Machine-learning estimates, not calculations

When the Mg_Zr–Clᵢ center in baddeleyite (ZrO₂) is calculated with ML-HSE06 (remark: shallow levels aren't counted), the (3-/2-) level relative to the valence band maximum is 4.08 eV.
When the P_O–S_O center in α-quartz GeO₂ is calculated with estimated HSE06 (remark: shallow levels aren't counted), the (+/2+) level relative to the valence band maximum is 1.7 eV.
When F on O's site next to Zn on Sc's site in cubic Sc2O3 [Ia-3] is calculated with surrogate HSE06 (remark: shallow levels aren't counted), the (2-/0) level relative to the valence band maximum is 5.19 eV.
When the Te_O–Ti_Hf center in polar orthorhombic HfO₂ [Pca2₁] is calculated with ML-HSE06 (remark: shallow levels aren't counted), the (0/2+) level relative to the valence band maximum is 2.03 eV.
We ran estimated HSE06 on the B_Ga–Cuᵢ center in wurtzite GaN [P6₃mc] (remark: shallow levels aren't counted) and found that its (-/+) level relative to the valence band maximum is 2.97 eV.
When the Cl_P–Se_P center in ZB InP is calculated with ML-predicted HSE06 (remark: shallow levels aren't counted), the (+/3+) level relative to the valence band maximum is 0.8 eV.
We ran ML-predicted HSE06 on interstitial C next to interstitial Cu in alpha-Al2O3 [R-3c] (remark: shallow levels aren't counted) and found that its (2+/3+) level relative to the valence band maximum is 2.3 eV.
We ran ML-predicted HSE06 on N on C's site next to interstitial Na in C [Fd-3m] (remark: shallow levels aren't counted) and found that its (0/+) level relative to the valence band maximum is 2.72 eV.
We ran ML-HSE06 on the Sn_Si–Ti_Si center in β-Si₃N₄ [P6₃/m] (remark: shallow levels aren't counted) and found that its (-/0) level relative to the valence band maximum is 3.57 eV.
We ran ML-HSE06 on the C_O–Sr_Hf center in ordered Hf₀.₅Zr₀.₅O₂ [Pc] (alloy in an ordered configuration) (remark: shallow levels aren't counted) and found that its (2-/-) level relative to the valence band maximum is 3.5 eV.
We ran ML-estimated HSE06 on the C_S–La_W center in 2H-WS₂ [P6₃/mmc] (remark: shallow levels aren't counted) and found that its (-/0) level relative to the valence band maximum is 0.59 eV.
When the Mo_B–Y_B center in h-BN is calculated with surrogate HSE06 (remark: shallow levels aren't counted), the (2+/3+) level relative to the valence band maximum is 0.42 eV.
We ran estimated HSE06 on P on C's site next to vanadium (V, which isn't a vacancy) on C's site in 4H-SiC [P63mc] (remark: shallow levels aren't counted) and found that its (0/+) level relative to the valence band maximum is 2.29 eV.
We ran ML-HSE06 on the Sc_Zn–V_Ga center in InGaZnO₄ [P2/m] (alloy in an ordered configuration) (remark: shallow levels aren't counted) and found that its (2-/-) level relative to the valence band maximum is 1.33 eV.
When Nb on Si's site next to interstitial O in alpha-quartz SiO2 [P3221] is calculated with ML-predicted HSE06 (remark: shallow levels aren't counted), the (-/0) level relative to the valence band maximum is 3 eV.
When the Se_As–Naᵢ center in zinc-blende GaAs [F-43m] is calculated with ML-predicted HSE06 (remark: shallow levels aren't counted), the (0/2+) level relative to the valence band maximum is 1.18 eV.
We ran ML-estimated HSE06 on Ta on Si's site next to interstitial H in HfSiO4 [I41/amd] (remark: shallow levels aren't counted) and found that its (2-/-) level relative to the valence band maximum is 6.38 eV.
We ran ML-predicted HSE06 on the Ge_Al–Mnᵢ center in wurtzite AlN (remark: shallow levels aren't counted) and found that its (-/0) level relative to the valence band maximum is 4.43 eV.
When a F substitutional neighboring an interstitial vanadium atom in c-Si is calculated with estimated HSE06 (remark: shallow levels aren't counted), the (0/+) level relative to the valence band maximum is 0.5 eV.
When the Fe_La–Oᵢ center in hexagonal La₂O₃ is calculated with estimated HSE06 (remark: shallow levels aren't counted), the (2-/0) level relative to the valence band maximum is 2.09 eV.
When the V_Ti–Mnᵢ center in rutile TiO₂ [P4₂/mnm] is calculated with ML-predicted HSE06 (remark: shallow levels aren't counted), the (0/3+) level relative to the valence band maximum is 0.8 eV.
We ran estimated HSE06 on Mg on Mo's site next to a vacancy of S in 2H-MoS2 [P63/mmc] (remark: shallow levels aren't counted) and found that its (-/0) level relative to the valence band maximum is 0.57 eV.
When the Be_In–Be_In center in bixbyite In₂O₃ is calculated with surrogate HSE06 (remark: shallow levels aren't counted), the (+/2+) level relative to the valence band maximum is 0.74 eV.
When the La_Ga–V_Ga center in CuAu-type In₀.₅Ga₀.₅As (alloy in an ordered configuration) is calculated with estimated HSE06 (remark: shallow levels aren't counted), the (2-/-) level relative to the valence band maximum is 0.45 eV.